Learned estimates of DFT results (not calculations).

amorphous Pu₀.₁₄Ge₀.₂₃Te₀.₂₅Se₀.₃₈ was studied in ML-DFT-r2SCAN (remark: a learned potential made the glass), where its low-frequency dielectric constant equals 17.

Within ML-DFT-r2SCAN, amorphous SiBOxNy (Si:B = 95:5, O:N = 8:92) (remark: a learned potential made the glass) is found to have a low-frequency dielectric constant of 8.

amorphous HZO (Hf:Zr = 64:36) was studied in ML-DFT-r2SCAN (remark: a learned potential made the glass), where its low-frequency dielectric constant equals 21.

amorphous In₀.₀₈Ge₀.₁As₀.₃₂S₀.₅ was studied in ML-DFT-r2SCAN (remark: a learned potential made the glass), where its low-frequency dielectric constant equals 11.

Within ML-DFT-r2SCAN, amorphous Al₀.₃₆Hf₀.₃₄Bi₀.₃O₁.₆₇ (remark: a learned potential made the glass) is found to have a low-frequency dielectric constant of 18.

amorphous Mg₀.₈₁Zr₀.₁₉O₁.₁₉ was studied in ML-DFT-r2SCAN (remark: a learned potential made the glass), where its low-frequency dielectric constant equals 13.

Within ML-DFT-r2SCAN, amorphous Ga₀.₅₅Si₀.₄₅O₁.₇₂₅ (remark: a learned potential made the glass) is found to have a low-frequency dielectric constant of 7.1.

Within ML-DFT-r2SCAN, amorphous Nb79Ni21 oxide (remark: a learned potential made the glass) is found to have a low-frequency dielectric constant of 22.

Within ML-DFT-r2SCAN, amorphous Hf80Sc16La4 oxide (remark: a learned potential made the glass) is found to have a low-frequency dielectric constant of 20.

amorphous Si–H (63 at.% Si and 37 at.% H, 1.836 g/cc) was studied in ML-DFT-r2SCAN (remark: a learned potential made the glass), where its low-frequency dielectric constant equals 10.

amorphous S66Co34 oxide was studied in ML-DFT-r2SCAN (remark: a learned potential made the glass), where its low-frequency dielectric constant equals 7.2.

Within ML-DFT-r2SCAN, amorphous Ta₀.₆₄Ti₀.₂₃Pb₀.₁₃O₂.₁₉ (remark: a learned potential made the glass) is found to have a low-frequency dielectric constant of 22.

amorphous In₀.₂₆Ge₀.₃₁S₀.₄₃ was studied in ML-DFT-r2SCAN (remark: a learned potential made the glass), where its low-frequency dielectric constant equals 25.

amorphous Ge36Se35Ti29 was studied in ML-DFT-r2SCAN (remark: a learned potential made the glass), where its low-frequency dielectric constant equals 22.

Within ML-DFT-r2SCAN, amorphous Ta61Hf36La3 oxide (remark: a learned potential made the glass) is found to have a low-frequency dielectric constant of 18.

amorphous Ga₀.₁₃Ge₀.₁₆Sb₀.₃₄S₀.₃₇ was studied in ML-DFT-r2SCAN (remark: a learned potential made the glass), where its low-frequency dielectric constant equals 23.

Within ML-DFT-r2SCAN, amorphous Ge14Sb11Se75 (remark: a learned potential made the glass) is found to have a low-frequency dielectric constant of 11.

Within ML-DFT-r2SCAN, amorphous Ca₀.₂Si₀.₅₁H₀.₂₉ (2.243 g/cc) (remark: a learned potential made the glass) is found to have a low-frequency dielectric constant of 15.

amorphous Si₀.₃₁Ti₀.₂₈P₀.₂₅Ga₀.₁₆O₂.₀₄₅ was studied in ML-DFT-r2SCAN (remark: a learned potential made the glass), where its low-frequency dielectric constant equals 8.

amorphous Y61Sr22Hf17 oxide was studied in ML-DFT-r2SCAN (remark: a learned potential made the glass), where its low-frequency dielectric constant equals 17.

Within ML-DFT-r2SCAN, amorphous Zn67Sb25W8 oxide (remark: a learned potential made the glass) is found to have a low-frequency dielectric constant of 15.

amorphous Al₀.₆₄Zr₀.₃₁Nb₀.₀₅O₁.₇₀₅ was studied in ML-DFT-r2SCAN (remark: a learned potential made the glass), where its low-frequency dielectric constant equals 14.

amorphous Nb₀.₅₇Al₀.₁₉La₀.₁₈Bi₀.₀₆O₂.₀₇ was studied in ML-DFT-r2SCAN (remark: a learned potential made the glass), where its low-frequency dielectric constant equals 21.

Within ML-DFT-r2SCAN, amorphous La50Al29Hf21 oxynitride with 22% N (remark: a learned potential made the glass) is found to have a low-frequency dielectric constant of 21.

amorphous Ta₀.₆₆Ti₀.₂₁Si₀.₁₃O₂.₃₃ was studied in ML-DFT-r2SCAN (remark: a learned potential made the glass), where its low-frequency dielectric constant equals 17.

Within ML-DFT-r2SCAN, amorphous Al69Cu31 oxide (remark: a learned potential made the glass) is found to have a low-frequency dielectric constant of 10.

Within ML-DFT-r2SCAN, amorphous Si–H (95 at.% Si and 5 at.% H, 2.249 g/cc) (remark: a learned potential made the glass) is found to have a low-frequency dielectric constant of 16.

amorphous Ge29Te47Se24 was studied in ML-DFT-r2SCAN (remark: a learned potential made the glass), where its low-frequency dielectric constant equals 18.

amorphous BSiOxNy (B:Si = 52:48, O:N = 55:45) was studied in ML-DFT-r2SCAN (remark: a learned potential made the glass), where its low-frequency dielectric constant equals 4.8.

Within ML-DFT-r2SCAN, amorphous LuOxNy (O:N = 95:5) (remark: a learned potential made the glass) is found to have a low-frequency dielectric constant of 16.

amorphous Si69B22Mg9 oxide was studied in ML-DFT-r2SCAN (remark: a learned potential made the glass), where its low-frequency dielectric constant equals 4.1.

amorphous Zn₀.₃₂Hf₀.₃Sn₀.₂₂Ga₀.₁₆O₁.₆ was studied in ML-DFT-r2SCAN (remark: a learned potential made the glass), where its low-frequency dielectric constant equals 15.